Estimates, from a fitted model

For each compound: ML-estimated Vickers hardness H_V [GPa]; ML-estimated bulk modulus K [gigapascals]
SrTmAgTe3 (space group Cmcm): 1.46, 40
SiMo₂ (space group I4/mcm, no. 140): 12.3, 240
V₄IrC₃: 11.6, 280
S2Pd3Pb2: 1.78, 65
ordered Sn₁.₇₅Ge₀.₂₅O₃: 5.4, 38
Sc₃Ti₅Nb₃Au₄: 5.2, 130
BaCa₂P₂O₈: 4.95, 90
SbCo₂: 5.7, 140
Zr3SiC2: 5.5, 170
ScCoC2: 10.8, 190
Al0.2Sc1.8O3: 11.8, 190
MgIn₁₀O₁₆: 8.6, 170
ScNbTi: 2.33, 90
Fe2AlC: 7.8, 180
K₂PrSi₂: 2.56, 28
BaIn₂GeSe₆: 3.13, 34
Be₃Ga₂Ti₆O₁₈: 9.7, 170
CGaV2: 6.0, 190
ZrGe₂Pt₃: 4.08, 180
Na₂I₂O₇: 1.32, 31
HfTaNbVFeC5 (space group Fm-3m): 19.9, 280
YSiRh₃: 6.2, 170
TiN₀.₉₀₂₁O₀.₀₂₇₉: 20.9, 300
ZrSi₂Co: 11.8, 160
TiAlCu2Se2: 3.36, 75
BaNaGdTe3: 1.34, 29
Ge₂Sb: 3.41, 52
Zr0.5W0.5C: 21.0, 290
InGeBiTe₄: 0.91, 30
TbRhS3: 5.1, 110
Ni₀.₈Co₀.₂: 1.21, 190
Co3Ge: 5.2, 190